crystal & functional & electron Schottky barrier [eV] \\
\hline
Cr(110)–MgO(001) interface & ML-r2SCAN+rVV10 with HSE06 band edges & 2.91 \\
Cu(111) on TiO2(001) (brookite structure) & ML-r2SCAN+rVV10 with HSE06 band edges & 0.55 \\
La(001)–GaN(10$\bar{1}$0) interface & ML-r2SCAN+rVV10 with HSE06 band edges & 1.00 \\
Pt(001)–La$_2$SiO$_5$($\bar{1}$01) interface & ML-r2SCAN+rVV10 with HSE06 band edges & 3.66 \\